Estimates, from a fitted model

For each compound: ML-estimated formation enthalpy [eV/atom]; ML-estimated bulk modulus [GPa]; ML-estimated Debye temperature [K]; ML-estimated thermal conductivity [W m⁻¹ K⁻¹]
lithium cobalt tin selenide Li2CoSnSe4 [I-42m, tetragonal] = -0.77, 36.8, 220, 2.7
Ag2FeSe4Sn = -0.31, 48.0, 180, 0.72
barium nitride = -0.67, 36.7, 160, 1.1
gadolinium phosphide Gd3P4 = -1.4, 85, 310, 2.2
NaSmCoSnF11 = -3.0, 49.2, 310, 1.3
zirconium niobium nitride Zr0.08Nb0.92N = -1.3, 294, 540, 20
Zn2Sb = -0.04, 52, 200, 20
gallium silicide GaSi = -0.01, 73, 390, 10
potassium chromium gallium oxide K9Cr6GaO24 = -2.0, 28.8, 290, 1.6
Ti-Mn-Ir compound Ti2MnIr = -0.61, 206, 440, 40
Ru-Sn compound Ru3Sn4 = -0.19, 146, 300, 3.1
EuAl2B2Cl14 = -1.7, 11.5, 170, 1.0
SbIn4 = -0.04, 39.4, 130, 24
Co(BrO3)2 = -0.27, 23.9, 250, 2.5
Si2Pt = -0.44, 171, 360, 30
Ca-Cd compound Ca3Cd2 = -0.29, 29.4, 210, 39
La4As3 [I-43d] = -1.5, 75, 240, 2.1
Sc-Tm compound ScTm [Pm-3m, cubic] = -0.10, 50, 230, 13
O0.99S0.01 [P3121, trigonal] = 0.11, 4.95, 200, 2.1
CsOH0.9F0.1 = -1.5, 18.8, 160, 0.8
potassium manganese chromium sulfide K3MnCrS8 = -0.9, 22.2, 230, 1.1
PbSe2F10 = -1.9, 20.4, 180, 0.61
TaNi [Pm-3m] = -0.22, 201, 270, 32
lanthanum tin chloride LaSnCl7 = -1.8, 21.0, 180, 1.0